ML-HSE06 predicts that Co3O4 (Fd-3m) has an ε_inf of 5.78. ML-HSE06 gives SbSiTe4 (P-3) an ε_inf of 13.9. ML-r²SCAN and r²SCAN+rVV10 gives ZnIn2Te2S8 (P1) an ε_inf of 7.61. ML-HSE06 gives ordered PbHf₀.₇₅Ti₀.₂₅O₃ (Pm) an ε_inf of 5.26. ML-r²SCAN+U and HSE06 predicts that HfFeO₃ (C2/c) has an ε_inf of 4.22. ML-r²SCAN+U and HSE06 gives CeSiBO5 (P31) an ε_inf of 3.17. ML-r2SCAN gives K₂Na₄Ge₃Mo₃O₁₈ (R3m) a r2SCAN high-frequency relative permittivity of 2.98. ML-HSE06 predicts that TiLaRbO₄ (P4/nmm) has an ε_inf of 3.85. ML-PBE0 gives Tl2Rb3KTa2O8 (R3) an ε_inf of 2.83. ML-HSE06 predicts that ZnNbP₂O₈ (C2/m) has an ε_inf of 3.19. ML-HSE06 predicts that Ga₃TaCa₃Si₂S₇O₇ (P2₁) has an ε_inf of 4.00. ML-HSE06 gives NpI₄ (I4₁/amd) an ε_inf of 5.78. ML-r2SCAN gives FeGa2S4 (I-42m) a r2SCAN high-frequency relative permittivity of 6.05. ML-HSE06 predicts that Cu₄TiBa₄Te₅S₃ (P-1) has an ε_inf of 7.50. ML-r²SCAN and r²SCAN+rVV10 gives barium monoaluminate (Cccm) an ε_inf of 2.87. ML-HSE06 predicts that Zn₂Mg₅O₇ (Cmmm) has an ε_inf of 3.31. ML-r²SCAN and PBEsol+U gives FeCuCa₂O₃Se (P4/nmm) an ε_inf of 7.30. ML-r2SCAN gives Cs₃ScAs₂O₈ (P-3m1) an ε_inf of 3.07. ML-r2SCAN predicts that RaGe4O9 (P-6c2) has an ε_inf of 3.21. ML-r2SCAN predicts that ZnRb₂SF₂ (Pnma) has a r2SCAN high-frequency relative permittivity of 2.81. ML-r2SCAN gives ordered SiAu₂Se₁.₈S₁.₂ (P2₁/c) a r2SCAN high-frequency relative permittivity of 6.11. ML-HSE06 gives PbHBrF2 (P21/m) an ε_inf of 3.67. ML-r2SCAN gives HfCeSr₂O₆ (P2₁/c) an ε_inf of 4.38. ML-r2SCAN predicts that Ca₄CN₄ (P-1) has an ε_inf of 4.76. ML-r2SCAN predicts that Na2MgCl4 (Pbam) has a r2SCAN high-frequency relative permittivity of 2.58. ML-r2SCAN gives aluminum selenate (R-3) an ε_inf of 2.73. ML-HSE06 predicts that Ag₇CuP₈S₂₈ (C2/c) has an ε_inf of 6.22. ML-r2SCAN gives O₂H₂N₆ (Fmm2) a r2SCAN high-frequency relative permittivity of 2.42. ML-HSE06, on the structure from r²SCAN+U gives MoVZn₂RbO₈ (P2₁/c) an ε_inf of 2.88. ML-HSE06, on the structure from r²SCAN+U predicts that Ba2Pt(OH)6 (P21/c) has an ε_inf of 3.19. ML-r2SCAN gives C20H24N2 (P-1) a r2SCAN high-frequency relative permittivity of 2.91. ML-HSE06 gives VCrO₂ClF (P1) an ε_inf of 3.84.